Estimated by a model fitted to DFT

[estimated HSE06] wurtzite ZnO (P63mc), complex of C at an O site and a V_Zn vacancy (remark: shallow levels aren't counted): location of ε(+3/+2) above the valence band edge = 1.15 eV
[ML-predicted HSE06] θ-Al2O3, substitutional S on the O site as a nearest neighbour of a single K interstitial: binding energy (positive if they attract) (S_O(0) + K_i(-1) → S_O–K_i(-1)) = 0.55 eV